Formula & Symmetry & Method & Compression modulus [GPa] \\
\hline
rhombohedral Cs$_4$MgF$_6$ & R$\bar{3}$c, No. 167 & ML-r2SCAN+rVV10 & 31.8 \\
trigonal Ge$_2$CsSb$_3$ & P$\bar{3}$m1, No. 164 & ML-r2SCAN+rVV10 & 25.8 \\